Estimates, from a fitted model

Columns: ML-estimated θ_D [K]; ML-estimated total thermal conductivity [W/m·K]
intermetallic PrLu$_{2}$Cu: 170 7.7
molybdenum rhenium silicide Mo$_{1.05}$Re$_{3.95}$Si$_{3}$ (I4/mcm, no. 140): 350 13.8
BaNaP$_{3}$H$_{3}$I$_{3}$O$_{6}$ (C2/m, no. 12): 190 1.23
SmNb$_{2}$InMo$_{8}$Pt$_{2}$: 310 10.5
ZnNi$_{3}$S$_{0.06}$O$_{0.94}$: 350 16.8
intermetallic LiDyPd$_{3}$Ga$_{2}$: 270 25.4
Ba0.85K0.15SbO3: 410 2.16
lanthanum copper lithium telluride LaCu$_{0.04}$Li$_{0.36}$Te$_{2}$: 200 1.25